Rough figures, taken from calculations and perturbed at random.

For SbI3 on Bi2Te2S, the conduction band offset ΔEc (positive if lower in Bi2Te2S) at the approximate r2SCAN+rVV10 with HSE06 band edges level of theory is 0.84 eV.
In this work, the conduction band offset ΔEc (positive if lower in Bi2Te2Se) for 1L-PtTeSe/1L-Bi2Te2Se at the approximate r2SCAN+rVV10 with HSE06 band edges level is 0.91 eV.
Based on approximate r2SCAN+rVV10 with HSE06 band edges, the conduction band offset ΔEc (positive if lower in SnSb2Te4) for 1L-Mg(OH)2/1L-SnSb2Te4 is estimated at about 3.72 eV.
Applied to 1L-BN/1L-CaFI, approximate r2SCAN+rVV10 with HSE06 band edges gives the conduction band offset ΔEc (positive if lower in CaFI) as about 0.9 eV.
Checked the approximate r2SCAN+rVV10 with HSE06 band edges conduction band offset ΔEc (positive if lower in In2Se3-tet) for HfNCl on In2Se3-tet and got 0.0 eV.
The value we adopt for the approximate r2SCAN+rVV10 with HSE06 band edges conduction band offset ΔEc (positive if lower in CdI2) of 1L-In2Se3-tet/1L-CdI2 is about 0.09 eV.
The approximate r2SCAN+rVV10 with HSE06 band edges functional places the conduction band offset ΔEc (positive if lower in WSe2) for 1L-MgBr2/1L-WSe2 at 1.55 eV.
